# Neural-network predictions

Calculations on RhF3(0001) contacted by Pb(100), fit 3 with ML-r2SCAN+rVV10 with HSE06 band edges (remark: this method failed a lab check) yield an electron Schottky barrier of 1.29 eV. With ML-r2SCAN+rVV10 with HSE06 band edges, we obtain for 4H SiC(0001)B contacted by Ti3AlC2(0001), fit 3 (remark: this method failed a lab check) an electron Schottky barrier of 0.85 eV. With ML-r2SCAN+rVV10 with HSE06 band edges, we obtain for K2S(110) contacted by MnAl(001), fit 2 (remark: this method failed a lab check) an electron Schottky barrier of 0.48 eV. With ML-r2SCAN+rVV10 with HSE06 band edges, we obtain for Ba4Sb2O(001) contacted by Ag(111) (remark: this method failed a lab check) an electron Schottky barrier of 0.15 eV. With ML-r2SCAN+rVV10 with HSE06 band edges, we obtain for YN(100) contacted by FeB(001) (remark: this method failed a lab check) an electron Schottky barrier of -0.06 eV. Calculations on In6WO12(12-3-1) contacted by hexagonal NbN(10-10) with ML-r2SCAN+rVV10 with HSE06 band edges (remark: this method failed a lab check) yield an electron Schottky barrier of 0.41 eV. Calculations on LiNbO2(0001) contacted by Ti3O(10-10) with ML-r2SCAN+rVV10 with HSE06 band edges (remark: this method failed a lab check) yield an electron Schottky barrier of 1.02 eV. With ML-r2SCAN+rVV10 with HSE06 band edges, we obtain for P63/mmc C(0001) on Amm2 KNbO3(010) (remark: this method failed a lab check) an electron Schottky barrier of 0.30 eV. Calculations on In6WO12(0001) contacted by B13C2(0001) with ML-r2SCAN+rVV10 with HSE06 band edges (remark: this method failed a lab check) yield an electron Schottky barrier of -0.02 eV. With ML-r2SCAN+rVV10 with HSE06 band edges, we obtain for LaTaO4(100) contacted by Pd(110), fit 3 (remark: this method failed a lab check) an electron Schottky barrier of 1.67 eV. Calculations on P63/mcm Ti5Si3(10-10) on C2/c Nb2O5(100) with ML-r2SCAN+rVV10 with HSE06 band edges (remark: this method failed a lab check) yield an electron Schottky barrier of 0.32 eV. With ML-r2SCAN+rVV10 with HSE06 band edges, we obtain for AgAuF4(100) contacted by Nb2GaC(0001) (remark: this method failed a lab check) an electron Schottky barrier of 1.18 eV. Calculations on LaRhO3(110) contacted by Mg(0001) with ML-r2SCAN+rVV10 with HSE06 band edges (remark: this method failed a lab check) yield an electron Schottky barrier of 0.58 eV. With ML-r2SCAN+rVV10 with HSE06 band edges, we obtain for ZrSe3(001) contacted by TmIn3(100) (remark: this method failed a lab check; 4f levels left out) an electron Schottky barrier of 0.09 eV. With ML-r2SCAN+rVV10 with HSE06 band edges, we obtain for Fd-3m PrMg2(100) on C2/c Ta2O5(100) (remark: this method failed a lab check; 4f levels left out) an electron Schottky barrier of 0.28 eV. Calculations on Fm-3m ZrN(100) on Pnma Ca3AsN(100), fit 4 with ML-r2SCAN+rVV10 with HSE06 band edges (remark: this method failed a lab check) yield an electron Schottky barrier of 0.70 eV. Calculations on orthorhombic perovskite BaTiO3(100) contacted by MgAu(110) with ML-r2SCAN+rVV10 with HSE06 band edges (remark: this method failed a lab check) yield an electron Schottky barrier of 0.16 eV. Calculations on Fm-3m NbN(100) on P-3m1 Ba3MgNb2O9(01-11) with ML-r2SCAN+rVV10 with HSE06 band edges (remark: this method failed a lab check) yield an electron Schottky barrier of 0.26 eV. With ML-r2SCAN+rVV10 with HSE06 band edges, we obtain for As2Te3(201) contacted by NbSe2(0001), fit 2 (remark: this method failed a lab check) an electron Schottky barrier of 0.54 eV. Calculations on YRhO3(001) [Pnma] contacted by RuO2(100) with ML-r2SCAN+rVV10 with HSE06 band edges (remark: this method failed a lab check) yield an electron Schottky barrier of 1.48 eV. Calculations on MnPSe3(001) [C2/m] contacted by CoGe(001) with ML-r2SCAN+rVV10 with HSE06 band edges (remark: this method failed a lab check) yield an electron Schottky barrier of 0.97 eV. With ML-r2SCAN+rVV10 with HSE06 band edges, we obtain for SnO(001) contacted by LuMg(100) (remark: this method failed a lab check) an electron Schottky barrier of -0.11 eV. With ML-r2SCAN+rVV10 with HSE06 band edges, we obtain for Y2O3(110) contacted by Sc2C(01-11) (remark: this method failed a lab check) an electron Schottky barrier of 0.92 eV. With ML-r2SCAN+rVV10 with HSE06 band edges, we obtain for Ca3AsN(100) contacted by Ti3AlN(110) (remark: this method failed a lab check) an electron Schottky barrier of 0.50 eV. With ML-r2SCAN+rVV10 with HSE06 band edges, we obtain for K3Bi(0001) contacted by NiB(010), fit 2 (remark: this method failed a lab check) an electron Schottky barrier of -0.12 eV. Calculations on LaInO3(100) contacted by ScPt(110) with ML-r2SCAN+rVV10 with HSE06 band edges (remark: this method failed a lab check) yield an electron Schottky barrier of 0.90 eV. Calculations on Ag4SiO4(101) contacted by Cu3Al(001) with ML-r2SCAN+rVV10 with HSE06 band edges (remark: this method failed a lab check) yield an electron Schottky barrier of 0.41 eV. Calculations on cubic C(110) contacted by MnAl(201), fit 2 with ML-r2SCAN+rVV10 with HSE06 band edges (remark: this method failed a lab check) yield an electron Schottky barrier of 4.26 eV. With ML-r2SCAN+rVV10 with HSE06 band edges, we obtain for MgPdF6(01-12) contacted by Mo(100) (remark: this method failed a lab check) an electron Schottky barrier of 0.86 eV. With ML-r2SCAN+rVV10 with HSE06 band edges, we obtain for P63/mmc Ru(10-10) on R-3m Ba3V2O8(0001) (remark: this method failed a lab check) an electron Schottky barrier of 1.00 eV. Calculations on Y6WO12(10-11) contacted by Zr2Se(010) with ML-r2SCAN+rVV10 with HSE06 band edges (remark: this method failed a lab check) yield an electron Schottky barrier of 0.29 eV. Calculations on In4Se3(010) contacted by NiSb2(110) with ML-r2SCAN+rVV10 with HSE06 band edges (remark: this method failed a lab check) yield an electron Schottky barrier of 0.31 eV.